Values estimated by a neural network for possibly hypothetical materials (not first-principles results).

[ML-DFT-r2SCAN] amorphous W36B40Mo24 (remark: a learned potential made the glass): mean coordination number ⟨r⟩ = 11.4
[ML-DFT-r2SCAN] ordered La3In0.5Al0.5 in P4/mmm: crystal density = 6.36 g cm⁻³
[ML-DFT-r2SCAN] GaO3Sc in Pnma, at 300 kelvin: percent of heat-carrying phonon scattering due to four-phonon processes = 12.0
[ML-DFT-r2SCAN] Cu2RaS4Sn in C2: predicted ∂E_g/∂(ln V) = -1.60 eV
[ML-DFT-r2SCAN] Hf2Ta3Zn9Ru12W4 in P4/nmm: reflectance at 550 nm = 56.5 %
[ML-r2SCAN+rVV10] ErIrNiSr in R3m (remark: 4f moments left out): magnetic moment = 0.001 μB per atom
[ML-r2SCAN+rVV10] Ra3S5Sn in P4/ncc: magnetic moment = 0.000 μB per atom
[ML-DFT-r2SCAN] Mo6S8Sb in P-3m1: Poisson's ratio σ = 0.316
[ML-DFT-r2SCAN] Co3P2Si in P4/mmm: DOS at the Fermi level = 0.346 per eV per atom
[ML-r2SCAN+rVV10] LaCd (100) [Pm-3m] on Si3Ge (112) [P-4m2] [diamond structure (110)]: closest atomic contact across the interface = 2.87 Å
[ML-DFT-r2SCAN] AsIrO6Y in P312: electron effective mass m_e* along the c direction = 11.2 mₑ
[ML-DFT-r2SCAN] YMgB5O10 in P21/c: DOS effective mass m_d* of the conduction band = 1.93 mₑ